Output of a DFT surrogate (not simulated directly).

[ML-r²SCAN+U] Ni(SeO3)2 (P21/c): formation energy from the elements = -0.79 eV per atom